Estimated by a model fitted to DFT

bixbyite In2O3 [Ia-3], 1NN complex of a single Fe atom replacing In with Zn on the In sublattice by ML-estimated HSE06 (remark: shallow levels aren't counted) → ε(+1/0) above the valence band maximum 0.57 eV
zinc-blende GaAs [F-43m], In_Ga substitutional defect with a single Li atom replacing Ga as its nearest neighbour by surrogate HSE06 → binding energy with pair and constituents neutral 0.05 eV
monoclinic ZrO2 [P21/c], F interstitial paired with an extra, interstitial Fe atom by estimated HSE06 (remark: shallow levels aren't counted) → -1/-2 thermodynamic level (from VBM) 5.18 eV
wurtzite GaN, W_Ga-V_Ga pair in the 0 charge state by ML-predicted r2SCAN → diffusion barrier 3.01 eV
CuAu-type InGaAs2, antimony at an indium site paired with zirconium in place of one gallium atom, an ordered alloy by estimated HSE06 (remark: shallow levels aren't counted) → ε(+3/+1) referenced to the valence band edge 0.52 eV
polar orthorhombic HfO2, As on O's site next to interstitial Cu by estimated HSE06 (remark: shallow levels aren't counted) → thermodynamic +3/+2 level above the valence band 2.07 eV
α-quartz SiO2, oxygen vacancy beside a P_O substitution by ML-predicted HSE06 → pair binding energy at total charge +3 -0.84 eV
rutile SnO2 [P42/mnm], Sb-on-Sn substitution immediately neighbouring Cu on the Sn sublattice by ML-predicted HSE06 (remark: shallow levels aren't counted) → -1/-2 ionization level above the VBM 1.88 eV
β-Si3N4, K replacing a Si atom next to a Zr_Si substitution by surrogate HSE06 → Fermi-level-dependent binding energy at the conduction band's bottom -1.52 eV
alpha-Al2O3 [R-3c], As substituting for Al directly beside a single Ca atom replacing Al by ML-predicted HSE06 → binding energy of the pair in charge state +3 -0.06 eV
wurtzite BeO, nearest-neighbor pair of a Hf_Be substitution and F at an O site by estimated HSE06 → fixed-charge binding energy for F_O(-1) + Hf_Be(-2) → F_O–Hf_Be(-3) 3.66 eV
rhombohedral LaAlO3, Mn_Al-Sr_La complex by ML-predicted HSE06 → fixed-charge binding energy for Mn_Al(0) + Sr_La(-1) → Mn_Al–Sr_La(-1) 0.13 eV
rutile GeO2 [P42/mnm], Si_O substitutional defect with La at a site normally held by Ge as its nearest neighbour by ML-HSE06 → energy lowering upon pairing, La_Ge(-1) + Si_O(0) → La_Ge–Si_O(-1) 0.48 eV
silicon, Si atom at an interstitial site beside Ti replacing a Si atom by surrogate HSE06 → neutral binding energy 0.81 eV
Cu2O [Pn-3m], migration of interstitial Ag, cuprite, charge +1 by ML-r2SCAN → activation energy for migration 0.29 eV
bixbyite Sc2O3, nearest-neighbour pair of an interstitial H atom and Ti occupying one Sc site by surrogate HSE06 (remark: shallow levels aren't counted) → ε(+2/0) above the valence band maximum 3.35 eV
4H-SiC, P on Si's site next to S on Si's site by ML-estimated HSE06 → reaction energy gain for P_Si(+1) + S_Si(0) → P_Si–S_Si(+1) 0.47 eV
germanium, Zn on the Ge sublattice with Zn at a site normally held by Ge as its nearest neighbour by estimated HSE06 → binding energy for Zn_Ge(-2) + Zn_Ge(-2) + 2 h⁺ → Zn_Ge–Zn_Ge(-2) -0.26 eV
2H-MoS2, Na_i interstitial beside C substituting for Mo by ML-estimated HSE06 → charge-neutral pair binding energy 1.84 eV
hafnon, HfSiO4, I_O substitution next to a Zr_Hf substitution by estimated HSE06 (remark: shallow levels aren't counted) → transition level for +3/+2 relative to the VBM 0.57 eV
rock-salt MgO, substitutional In on the Mg sublattice paired with Na replacing a Mg atom by surrogate HSE06 → equilibrium binding energy at the conduction band's bottom -0.02 eV
cubic BN, nearest-neighbour configuration of Mn substituting for B and Nb at a site normally held by B by estimated HSE06 → neutral binding energy 2.65 eV
wurtzite ZnO, nearest-neighbour configuration of a single Fe interstitial and S at a site normally held by O by ML-predicted HSE06 → energy released by the reaction S_O(0) + Fe_i(+2) → S_O–Fe_i(+2) 0.15 eV
β-Ga2O3, nearest-neighbor pair of zirconium on the gallium site and an iodine atom occupying an oxygen site by ML-HSE06 → stabilization energy of the pair in I_O(+1) + Zr_Ga(+1) → I_O–Zr_Ga(+2) -0.68 eV